# Predictions of a model fitted to DFT for materials that may not exist (not simulated directly)

compound	space group	case	theory	defect formation energy E$_{form}$ of a closely spaced antisite pair [eV]
S1 Se2 Tm2	#166	sulfur–selenium anti-site defect pair, charge: 0	ML-r²SCAN+rVV10	0.01
Ge1 Mn1 O6 Ti1	#102	titanium–manganese anti-site defect pair, charge: 0	ML-r²SCAN+U+rVV10	-0.06
Ga1 S1	#160	gallium–sulfur anti-site defect pair, charge: 0	ML-r²SCAN+rVV10	4.66
Na4 S8 Sc1 Y3	#166	yttrium–scandium anti-site defect pair, charge: 0	ML-r²SCAN	-0.05
Mn2Ni9Pd	P4/mmm	Ni and Pd on each other's sites, charge: 0	ML-r²SCAN	-0.13
Pt1 Te3	#230	tellurium–platinum anti-site defect pair, charge: 0	ML-r²SCAN	2.12
Fe1 O3 Ru1	#62	ruthenium–iron anti-site defect pair, charge: 0	ML-r²SCAN	0.60
Ga4Ge3	C2/m	Ga and Ge on each other's sites, charge: 0	ML-r²SCAN	0.16
B1 C2 Y1	#38	boron–yttrium anti-site defect pair, charge: 0	ML-r²SCAN	9.04
As1 Rh1 Se1	#198	rhodium–arsenic anti-site defect pair, charge: 0	ML-r²SCAN+rVV10	4.14
ordered InSb$_{0.5}$P$_{0.5}$	#115	antimony–indium anti-site defect pair, charge: 0	ML-r²SCAN+rVV10	2.01
SrLi2(SO4)2	R-3	S and Li on each other's sites, charge: 0	ML-r²SCAN+U	5.37
Hf4Sn2N3	P-3m1	Sn and Hf on each other's sites, charge: 0	ML-r²SCAN	3.89
Ti3Ge	I-4	Ge and Ti on each other's sites, charge: 0	ML-r²SCAN	2.25
Heusler Ni$_{2}$MnSi	-	manganese–nickel anti-site defect pair, charge: 0	ML-r²SCAN	0.61
Mg1 Na1 P1	#129	magnesium–sodium anti-site defect pair, charge: 0	ML-r²SCAN	1.56